Machine-learning estimates, not calculations

Calculations on Ti substituting for Hf beside a B_Hf substitution in monoclinic HfO2 (P21/c) with surrogate HSE06 yield a binding energy of the neutral pair of 0.32 eV.